Task: estimate the ML-HSE06 with spin–orbit coupling result for InGaP (In fraction 0.5)/InAlAs (In fraction 0.75) on InP(001) (remark: this method failed a lab check).
Answer: electron barrier from the first layer into the second -0.31 eV

Q: What does ML-r2SCAN+rVV10 give for amorphous La87Mg8Hf5 oxide (remark: a learned potential made the glass)?
A: The Young's modulus is 81 GPa.

Task: estimate the ML-r2SCAN+rVV10 result for ordered Cs$_{0.5}$Li$_{0.5}$InSb$_4$ [Pmn2$_1$, no. 31].
Answer: mean lattice thermal conductivity with one isotope of each element at 300 K by the Boltzmann equation in r2SCAN 0.95 W/(m K)

Q: What does ML-HSE give for K4ZrSnBr10Cl2 [P-1]?
A: The estimated band gap is 2.87 eV.